Task: estimate the ML-r2SCAN result for Mg3Sn2 in R-3c.
Answer: E_f -0.1 eV/atom

Task: estimate the ML-r²SCAN+U result for SrSn3(AlO3)4 in P21/m (remark: without LO-TO splitting).
Answer: top zone-centre optical mode 832 cm-1

Task: estimate the ML-r2SCAN result for Ge4AsTe2S in Pm.
Answer: plasma frequency 3.8 eV

Task: estimate the ML-r²SCAN+rVV10 with HSE06 band edges result for the point defect Al(P) in Al7 P8 Sc1 in P-4m2 (remark: further charges may be stable).
Answer: trap level E_t − E_v (+/0) 1.2 eV